# Machine-learning estimates for real and hypothetical materials (not calculations)

ML-DFT-r2SCAN run on triclinic PtH14C10O4 in No. 2 finished: static k value = 3.85
ML-r²SCAN0 run on orthorhombic Rb2HoF5 in No. 62 finished: static k value = 6.53
ML-r²SCAN+U and HSE06 run on triclinic Ce2ZnCrO6 in No. 2 finished: static k value = 26.5
ML-r²SCAN and r²SCAN+rVV10 run on monoclinic Mg2Be3Hg5S6O4 in No. 14 finished: static k value = 17.2
ML-DFT-r2SCAN run on monoclinic Na4Sr3Si2N6 in No. 4 finished: static k value = 14.6
ML-r²SCAN and r²SCAN+rVV10 run on triclinic YRhB2O6 in No. 2 finished: static k value = 10.2
ML-r²SCAN and r²SCAN+rVV10 run on monoclinic Ba2Sr3Ge10Sb10 in No. 9 finished: static k value = 29.2
ML-r²SCAN+U and HSE06 run on orthorhombic Fe17InO24 in No. 44 finished: static k value = 15.3
ML-DFT-r2SCAN run on monoclinic ZnIn4As4Te in No. 9 finished: static k value = 15.4
ML-DFT-r2SCAN run on cubic Ba8Zr3Sb4O24 in No. 221 finished: static k value = 24.6
ML-DFT-r2SCAN run on monoclinic Ba3As4O in No. 14 finished: static k value = 17.1
ML-DFT-r2SCAN run on BHO in P4/nmm finished: static k value = 3.90
ML-DFT-r2SCAN run on Ta2Co2GaAs in I-42d finished: static k value = 29.0
ML-r²SCAN and r²SCAN+rVV10 run on orthorhombic MgBe8P6 in No. 69 finished: static k value = 16.8
ML-DFT-r2SCAN run on monoclinic BeAlGeN3 in No. 9 finished: static k value = 9.2
ML-HSEsol run on tetragonal BeCaSi2P4 in No. 82 finished: static k value = 13.1
ML-DFT-r2SCAN run on monoclinic lanthanum fluorosulfide in No. 12 finished: static k value = 15.7
ML-r²SCAN+rVV10 run on BaCdSiO4 in Ama2 finished: static k value = 9.7
ML-r²SCAN and PBEsol run on tetragonal GdF2O4I in No. 123 finished: static k value = 9.8
ML-r²SCAN and PBEsol+U run on CdZnSb2 in P212121 finished: static k value = 33.8
ML-r²SCANh run on LiAc2BiO6 in P21/c finished: static k value = 22.0
ML-r²SCAN and r²SCAN+rVV10 run on triclinic RaSrPo2 in No. 1 finished: static k value = 12.3
ML-r²SCAN+U and HSE06 run on monoclinic Nd4ScTl3O16 in No. 5 finished: static k value = 15.8
ML-PBEsol+U run on tetragonal Sr2MgO2F2 in No. 139 finished: static k value = 14.2
ML-HSEsol run on cubic Mn3HgTe4 in No. 215 finished: static k value = 10.5
ML-DFT-r2SCAN run on cubic manganese disulfide in No. 205 finished: static k value = 13.2
ML-r²SCAN and HSE06 run on orthorhombic NbAl3Pb3F21 in No. 63 finished: static k value = 12.8
ML-r²SCAN+rVV10 and PBEsol+U run on trigonal Tl4GaSi3Te9 in No. 164 finished: static k value = 25.1
ML-r²SCAN+U and PBEsol+U run on V4Cd4Ga3Sb3Se11 in F-43m finished: static k value = 14.0
ML-DFT-r2SCAN run on Na2Sb2HTe2O12F in Imm2 finished: static k value = 11.5
ML-r²SCAN and r²SCAN+rVV10 run on orthorhombic Sc2SeS2 in No. 70 finished: static k value = 19.1
ML-DFT-r2SCAN run on monoclinic Ca2BiGaO6 in No. 14 finished: static k value = 19.8